Estimates for ideal, clean interfaces

rhombohedral MgAl2Se4(0001) with a rhombohedral RbHoO2(0001) overlayer was studied in estimated r2SCAN+rVV10, where its work of separation per unit area equals 0.2 J/m^2.
B27-TiB(001) with a cubic ZrB12(111) overlayer was studied in estimated r2SCAN+rVV10, where its work of separation per unit area equals 5.03 J/m^2.
Within estimated r2SCAN+rVV10, K(110) on top of HfO2(210) (polar orthorhombic hafnia structure) (remark: this method failed a lab check: a work of adhesion's change between two substrates) is found to have an interface separation energy of 0.85 J/m^2.
Within estimated r2SCAN+rVV10, tetragonal Cu2CdSiTe4(001) with a tetragonal Ti4O5(100) overlayer (remark: this method failed a lab check: work of separation) is found to have a work of separation per unit area of 1.28 J/m^2.
cubic CdS(100) with an orthorhombic FeB(210) overlayer was studied in estimated r2SCAN+rVV10 (remark: this method failed a lab check: work of separation), where its work of separation per unit area equals 1.47 J/m^2.
Within estimated r2SCAN+rVV10, fcc Al(100) with a hexagonal Zn(10-10) overlayer is found to have a work of separation per unit area of 1.59 J/m^2.
hexagonal Na3As(0001) with a B2 TiRe(110) overlayer was studied in estimated r2SCAN+rVV10 (remark: this method failed a lab check: work of separation), where its work of separation per unit area equals 1.3 J/m^2.
Within estimated r2SCAN+rVV10, rhombohedral BaTiO3(11-20) with a cubic SrMg(110) overlayer (remark: this method failed a lab check: work of separation) is found to have a work of separation per unit area of 1.9 J/m^2.
orthorhombic ScGe(111) with a cubic YSb(100) overlayer was studied in estimated r2SCAN+rVV10, where its work of separation per unit area equals 1.31 J/m^2.
tetragonal CdGeAs2(101) with a trigonal Ag2F(01-11) overlayer was studied in estimated r2SCAN+rVV10 (remark: this method failed a lab check: work of separation), where its work of separation per unit area equals 0.81 J/m^2.
Within estimated r2SCAN+rVV10, rhombohedral PdCoO2(01-15) with a hexagonal LaZn5(0001) overlayer is found to have a work of separation per unit area of 3 J/m^2.
Ce(111) on HfSiO4(100) (zircon structure) was studied in estimated r2SCAN+rVV10 (remark: this method failed a lab check: a work of adhesion's change between two substrates), where its interface separation energy equals 1.54 J/m^2.
Within estimated r2SCAN+rVV10, orthorhombic KO(010) with a hexagonal ScB2(10-11) overlayer (remark: this method failed a lab check: work of separation) is found to have a work of separation per unit area of 2.6 J/m^2.
rock-salt GdSb(100) with an orthorhombic AuSn4(010) overlayer was studied in estimated r2SCAN+rVV10, where its work of separation per unit area equals 1.22 J/m^2.
cubic ScPt3(110) with a hexagonal AuSn(10-11) overlayer was studied in estimated r2SCAN+rVV10, where its work of separation per unit area equals 3.14 J/m^2.
Within estimated r2SCAN+rVV10, cubic ScAl3(110) with a rhombohedral Ni3S2(01-12) overlayer is found to have a work of separation per unit area of 3.47 J/m^2.